Output of a DFT surrogate (not calculations)

[an ML model of the study of a defect (r²SCAN, against HSE06's band edges)] hexagonal ZnO [P6₃mc, No. 186], F_O (remark: further charges may be stable): E_form (mid-gap Fermi level, growth conditions favoring the defect) = -0.74 eV
[ML-DFT-r2SCAN] rhombohedral La₂NiSiO₆ [R3̄, No. 148]: electron effective mass m* = 3.6 mₑ
[ML-r²SCAN+rVV10] Fm-3m ScAs(100) on Pa-3 FeS2(100) (remark: this method failed a lab check): work of separation (WoS) = 1.19 J/m²
[ML-DFT-r2SCAN] rhombohedral Al₆TeO₁₂ [R3̄, No. 148]: isotopically pure average lattice thermal conductivity at 300 K (r2SCAN, BTE) = 18.2 W/m-K
[ML-DFT-r2SCAN] trigonal Ta₂N [P3̄1m, No. 162], (21̄1̄2) surface plane: specific surface energy = 2.94 J/m²
[ML-r²SCAN+rVV10] single-layer SnS supported on TiN(110): unrelaxed separation energy per unit area = 3.32 J/m²
[an ML model of a dielectric-dependent hybrid + spin-orbit coupling] BiInO₃/Sr₀.₅Ba₀.₅ZrO₃, pseudomorphic on SrHf₀.₇₅Ti₀.₂₅O₃(001) (remark: this method failed a lab check): CBO (Ba₀.₅Sr₀.₅ZrO₃ relative to BiInO₃) = 0.92 eV
[ML-r²SCAN on a learned potential's paths] Mg4HgSe5 [R3m], Mg migration by the interstitial mechanism, charge: 2, path: the easiest: migration energy = 0.78 eV
[ML-r²SCAN+U] trigonal NiMn(TeO₄)₂ [P3̄m1, No. 164], (011̄2) surface plane: specific surface energy = 0.54 J/m²
[ML-r²SCAN+rVV10] I4/m Ba₂CaWO₆(101)/R3̄m Ba₃P₂O₈(0001) stack (remark: this method failed a lab check): work of separation (WoS) = 1.38 J/m²
[ML-r²SCAN+rVV10 with HSE06 band edges] P6̄m2 MoP(101̄1)/Fm3̄m YN(100) contact (remark: this method failed a lab check): Schottky barrier to the conduction band = -0.14 eV
[ML-DFT-r2SCAN] Tb3Pa4Co21B8 [P4/mmm], (102) surface: specific surface energy = 2.31 J/m²
[ML-DFT-r2SCAN] tetragonal CaAm₃Al₄Te₁₂ [P4/mmm, No. 123], Vac_Te⁰, Te-rich: formation enthalpy = 1.04 eV
[ML-DFT-HSE06] orthorhombic V₆InSi₂Sn₃ [Amm2, No. 38]: estimated E_gap = 0.00 eV
[ML-r²SCAN+rVV10] melt-quenched amorphous (SiO₂)₀.₇₉₈(La₂O₃)₀.₁₅₆(MgO)₀.₀₄₆ (remark: a learned potential made the glass): formation energy per atom = -3.21 eV/atom
[ML-r²SCAN+rVV10] monoclinic Eu₃Ta₃O₇F₇ [P2₁, No. 4]: G = 44.9 GPa
[ML-DFT-r2SCAN] cubic Sn [Fd3̄m, No. 227], isolated Ru solute atom: solution energy relative to the elemental solute = 2.07 eV
[ML-DFT-r2SCAN] monoclinic Ho₂O₂(O₂) [C2/m, No. 12], (201) surface plane: specific surface energy = 1.08 J/m²
[ML-r²SCAN with hybrid band edges] a-Nb₀.₇Mg₀.₃O₂.₀₅/SiGe₃ insulator-semiconductor interface (remark: a learned potential made the glass; this method failed a lab check): conduction band offset (CBO, Nb₀.₇Mg₀.₃O₂.₀₅ minus SiGe₃) = 1.08 eV
[ML-r²SCAN+U] Mg2Sn(O2)3 [R-3]: formation enthalpy = -1.82 eV/atom
[ML-HSE06 + spin-orbit coupling] Ga₀.₈₇₅In₀.₁₂₅As/InP₀.₉₃₇₅As₀.₀₆₂₅, pseudomorphic on InP(001) (remark: this method failed a lab check): VBO (In₀.₁₂₅Ga₀.₈₇₅As relative to InAs₀.₀₆₂₅P₀.₉₃₇₅) = 0.52 eV
[ML-optB86b-vdW] orthorhombic AgSbTeS [Pnma, No. 62]: formation enthalpy = -0.11 eV/atom
[ML-r²SCAN+rVV10] LaScO₃(010) (orthorhombic perovskite type) with a CoAl(110) overlayer (remark: this method failed a lab check): interfacial cleavage energy = 1.44 J/m²
[ML-r²SCAN+rVV10 with HSE06 band edges] P6₃/mmc Ti₃SiC₂(101̄2)/Fm3̄m SrO(100) contact (remark: this method failed a lab check): Schottky barrier to the conduction band = 0.88 eV